SrS (100) (Fm-3m) on a Ba3V2O8 (01-12) (R-3m) substrate was studied in ML-r²SCAN+rVV10, where its shortest distance across the interface equals 2.51 Å.
Na on F-terminated diamond(111) was studied in ML-r²SCAN with HSE06 band edges (remark: this method failed a lab check), where its p-type SBH equals 4.68 eV.
orthorhombic F5O2Rh in Immm was studied in ML-r²SCAN+rVV10, where its atomic volume equals 14.8 Å3/atom.
orthorhombic Gd4In2PPd8S3 in Pmm2 was studied in ML-r²SCAN, where its dip reflectivity R_dip equals 39.3 %.
Cu2GaAlSe2S2 in C2 was studied in ML-r²SCAN, where its wavenumber of the most intense infrared band equals 391 cm-1.
Mg3La12Al in P4/mmm was studied in ML-r²SCAN, where its bandwidth of hyperbolic dispersion equals 0.000 eV.
cubic BiSc23Sr6 in Fm-3m was studied in ML-r²SCAN, where its optical absorption per unit volume of a small spherical particle in water between 400 and 700 nm equals 24.0 μm²/μm³.
Within ML-r²SCAN, tetragonal Ge2Mn2Th in I4/mmm is found to have a specific heat capacity at constant volume cV (T = 298 K) of 0.245 J g⁻¹ K⁻¹.